Surrogate-model predictions

At the estimated HSE06 level, a complex of a N atom occupying an O lattice site and a N atom occupying an O lattice site in HfO₂ (space group #29) (remark: shallow levels aren't counted) shows a transition level above valence band (+4/+3) of 1.53 eV.